Values estimated by a neural network for materials that may not exist

* largely disordered Zr₃Pt/a-ZrO₂ stack: ML-r²SCAN (remark: a learned potential made the glass; this method failed a lab check) effective work function 3.62 eV
* Cu(001) on CdF2(110) (fluorite structure): ML-r2SCAN+rVV10 with HSE06 band edges electron barrier 0.69 eV
* ordered HoGe₀.₇₅Si₀.₂₅ (Pmm2, orthorhombic): ML-r²SCAN phonon-limited resistivity at 300 K 26.9 μΩ cm
* BiI₂Br (Pnma, orthorhombic): ML-HSE estimated band gap 2.88 eV
* amorphous Hf64Sc36 oxynitride with 38% N: ML-r2SCAN with HSE06's shift (remark: a learned potential made the glass; this method failed a lab check) estimated Tauc gap 3.46 eV
* TaPd3 on diamond(110): ML-r2SCAN with HSE06 band edges (remark: this method failed a lab check) electron barrier 4.27 eV
* bilayer HfTe₂: ML-r2SCAN+rVV10 (remark: this method failed a lab check) work of separation 0.310 J/m²
* CoTc (Pmma, orthorhombic), (110) face: ML-r²SCAN work function 4.63 eV